Surrogate-model predictions

When a spinel ZnCr₂O₄(100)/cubic C(100) junction is calculated with ML-predicted r²SCAN+rVV10, the W_sep is 4.91 J m⁻².